Output of a DFT surrogate (not calculations).

Ca$_2$InGaO$_5$ in Cmc2$_1$ by ML-DD-RSH-CAM with spin-orbit coupling => estimated E$_{gap}$ 5.6 eV